crystal & space group & functional & result \\
\hline
Ba8Hf3Si3O20 & I4/mmm & ML-HSE06 & ε_inf 3.57 \\
Ho2SiGe2N6O24 & R-3 & ML-HSE06 & ε_inf 2.70 \\
BiGaOS2 & Pca2_1 & ML-r2SCAN & r2SCAN electronic dielectric constant 7.22 \\
MDH (Mg(OH)2) & P-3m1 & ML-HSE06 & ε_inf 2.45 \\
Ba2ZnB6O12 & P-1 & ML-r2SCAN & r2SCAN electronic dielectric constant 2.72 \\
SiIn4Tl2Se8 & P-1 & ML-r2SCAN & ε_inf 7.65 \\
SrSbVO6 & P3 & ML-HSE06 & ε_inf 3.87 \\
lutetium orthoniobate (LuNbO4) & P6_3 & ML-r2SCAN & r2SCAN electronic dielectric constant 4.72 \\
Be6SeS5 & C2/m & ML-r2SCAN & ε_inf 5.42 \\
CaBi2ZrS6 & P-3m1 & ML-r2SCAN & ε_inf 8.4 \\
La3BiO6 & R-3 & ML-r2SCAN & ε_inf 4.51 \\
BaCa3Ti4O12 & P4/mmm & ML-r2SCAN & r2SCAN electronic dielectric constant 5.67 \\
TiW2O8 & P2/c & ML-r2SCAN & r2SCAN electronic dielectric constant 5.38 \\
InTa3N6 & Ibca & ML-r2SCAN & ε_inf 11.0 \\
C8HCsN4O2 & P-1 & ML-r2SCAN & ε_inf 3.09 \\
MnCa(PO4)2 & P2_1/m & ML-HSE06 & ε_inf 3.49 \\
RaSi4Ag2Sb4Se6 & R-3c & ML-r2SCAN & r2SCAN electronic dielectric constant 9.6 \\
dichromium trisulfide (Cr2S3) & Pnma & ML-r2SCAN & r2SCAN electronic dielectric constant 12.5 \\
Ba3RaGa4O10 & P-3m1 & ML-r²SCANh & ε_inf 3.31 \\
Ce2O(PO4)2 & I-42m & ML-HSE06 & ε_inf 3.62 \\
BeMnSe2 & I-42d & ML-HSE06, on the structure from r²SCAN+rVV10 & high-frequency dielectric constant (HSE06) 5.66 \\
LiAgPSe3 & I4mm & ML-r²SCAN+U+rVV10 and HSE06 & ε_inf 6.77 \\
C12H14N2O4S & Pc & ML-r²SCAN and r²SCAN+rVV10 & ε_inf 2.84 \\
AgCuBr2 & R-3m & ML-HSEsol & ε_inf 3.83 \\
BaMnTaN3 & Cc & ML-r2SCAN & ε_inf 6.56 \\
MoAsTe2 & P-3m1 & ML-r2SCAN & r2SCAN electronic dielectric constant 16.6 \\
Er(OH)3 & P2 & ML-HSE06 & ε_inf 2.99 \\
Sr3Y4PAuO9 & C2/c & ML-r2SCAN & ε_inf 4.60 \\
Ga3AsTe3 & Cm & ML-r2SCAN & ε_inf 10.9 \\
Cr2(BO3)(OH) & P2_1 & ML-r2SCAN & ε_inf 4.70 \\
ordered Mg0.4Hg0.6S & Pmn2_1 & ML-r2SCAN & ε_inf 6.19 \\
Nb3SI3Br4 & P3m1 & ML-r2SCAN & r2SCAN electronic dielectric constant 6.96 \\